Values estimated by a neural network for known or invented materials (not first-principles results)

ML-r2SCAN+rVV10 predicts that monoclinic (ClF2)(MnF6) (C2/c, monoclinic) has a hole effective mass mp* of 20.2 m₀.
ML-r²SCAN predicts that double perovskite Ba2CaTeO6 has a hole effective mass mp* of 2.51 m₀.
ML-r2SCAN+U predicts that monoclinic Cd2P2O7 (P2_1/c, monoclinic) has a hole effective mass mp* of 2.86 m₀.
ML-r2SCAN+rVV10 gives monoclinic N12H13FO4 (P2_1, monoclinic) a hole effective mass mp* of 15.2 m₀.